| Compound | Space group | Theory | Highest longitudinal piezoelectric charge constant d [pC/N] |
|---|---|---|---|
| Na2SiO3 | Cmc21 | ML-r2SCAN | 6.4 |